{"formula": "monolayer phosphorene on ZrSiSe", "xc": "ML-r2SCAN+rVV10", "work of separation without relaxation [J m⁻²]": 0.3}
{"formula": "Ce2ZrO6(112) surface", "sg": "No. 15", "xc": "ML-r2SCAN", "valence band maximum below the vacuum level [eV]": 6.7}
{"formula": "KScO2", "sg": "R-3m", "xc": "ML-r2SCAN", "static relative permittivity": 15}
{"formula": "CdAs2 (cadmium diarsenide)", "sg": "No. 98", "case": "Ru incorporated on the As sublattice (Ru_As)", "xc": "ML-r2SCAN+rVV10 with HSE06 band edges", "remark": "further charges may be stable", "(0/-) charge transition level above the VBM [eV]": 0.6}
{"formula": "Se0.74Sr0.26 glass", "xc": "ML-r2SCAN+rVV10", "remark": "a learned potential made the glass", "E_form [eV/atom]": -0.8}
{"formula": "Zr0.57Si0.39Nb0.04Ox glass", "xc": "ML-r2SCAN+rVV10", "remark": "a learned potential made the glass", "E [GPa]": 99}
{"formula": "Pd3Se(111) surface", "sg": "No. 221", "xc": "ML-RPBE", "H adsorption energy (RPBE) [eV]": -0.4}
{"formula": "Ga0.125Al0.875As/Ga0.625In0.375As heterojunction on a (001) GaAs substrate", "xc": "ML-HSE06 + SOC", "remark": "this method failed a lab check", "E_c(In0.375Ga0.625As) - E_c(Al0.875Ga0.125As) [eV]": -0.5}
{"formula": "P0.59Zr0.41Ox glass", "xc": "ML-r2SCAN+rVV10", "remark": "a learned potential made the glass", "E_form [eV/atom]": -2.9}
{"formula": "V2Ir2InSb", "sg": "No. 122", "xc": "ML-r2SCAN", "static relative permittivity": 40}
{"formula": "Y2Cu2Al(210) surface", "sg": "No. 127", "xc": "ML-r2SCAN+rVV10", "workfunction [eV]": 3.6}
{"formula": "tetragonal CuInS2(110) covered by orthorhombic Ge2ON2(110)", "xc": "ML-r2SCAN+rVV10 with HSE06 band edges", "E_v(Ge2ON2) - E_v(CuInS2) [eV]": -1.9}
{"formula": "CaBiO(PO4)", "sg": "No. 2", "case": "O diffusion via vacancies, ion charge: 2, path: the easiest", "xc": "ML-r2SCAN on a learned potential's paths", "migration energy barrier [eV]": 0.5}
{"formula": "ThFe2B2(021) surface", "sg": "No. 65", "xc": "ML-RPBE", "H adsorption energy (RPBE) [eV]": -0.7}
{"formula": "Im-3m K(100) on Pnma Ca2SiO4(100)", "xc": "ML-r2SCAN+rVV10", "remark": "this method failed a lab check", "ideal work of separation [J m⁻²]": 0.6}
{"formula": "Pm-3m SrTiO3(110) on P21/c As2Se3(010)", "xc": "ML-r2SCAN+rVV10 with HSE06 band edges", "E_v(SrTiO3) - E_v(As2Se3) [eV]": -1.5}
{"formula": "MoB6O12(02-21) surface", "sg": "No. 148", "xc": "ML-r2SCAN", "valence band maximum below the vacuum level [eV]": 7.9}
{"formula": "CrSi11O25", "sg": "P2", "xc": "ML-HSE06", "predicted bandgap energy [eV]": 3.4}
{"formula": "CuHfGeO5", "sg": "No. 4", "xc": "ML-r2SCAN+rVV10", "formation energy [eV/atom]": -2.3}
{"formula": "Si0.9Lu0.1O1.95/Ge", "xc": "ML-r2SCAN with hybrid band edges", "remark": "a learned potential made the glass; this method failed a lab check", "conduction band offset (CBO, Si0.9Lu0.1O1.95 minus Ge) [eV]": 4.2}
{"formula": "amorphous Si56Zr44 oxynitride with 29% N", "xc": "ML-r2SCAN", "remark": "a learned potential made the glass", "ε(0)": 13}
{"formula": "MoTe3", "sg": "No. 166", "xc": "ML-r2SCAN", "formation energy [eV/atom]": -0.1}
{"formula": "Sc2RuZn", "sg": "No. 225", "xc": "ML-r2SCAN", "formation energy [eV/atom]": -0.5}
{"formula": "LiBa2GaGe2", "sg": "No. 72", "xc": "ML-r2SCAN+rVV10, quasi-harmonic to first order", "direction-averaged linear expansion coefficient α_L(300 K) computed with the r2SCAN functional [10⁻⁶/K]": 17}